Compound; Space group; System; Functional; Result
Au2CaBr8; P4/mcc; for T = 300 K; ML-r²SCAN; percentage of κ_lat carried by phonon coherences 20
NbZr2MgO3N3; R3; -; ML-r²SCAN; estimated Eg^dir 2.9 eV
Ga2Pt2Te5; P3m1; -; ML-r2SCAN+rVV10; 700–1350 nm absorption cross section per volume of a sphere in water in the small-particle limit 4.7 μm²/μm³
NbGd3O7; P-1; -; ML-r²SCAN; intensity of the strongest IR band 1502 km/mol
Ag5Pt4; I4/mmm; -; ML-r²SCAN; universal anisotropic index 0.9
ZrPdS4; Cmmm; -; ML-r2SCAN shifted to the HSE06 gap; direct optical absorption onset E_onset at 1 μm⁻¹ 0.9 eV
GdTlGeF6; P21/m; -; ML-r²SCAN; energy distance to the next-lowest conduction band with the same spin orientation 0.1 eV
GaIr4Si3; Pm; -; ML-r²SCAN; reflectance at 450 nm 43 %